Neural-network predictions for real and hypothetical materials (not calculations):

Ga5Ge10PtSb10Ti14W2 [Pmm2, no. 25] | ML-DFT-r2SCAN | C_abs/V of a small sphere in water (700–1350 nm): 4.20 μm²/μm³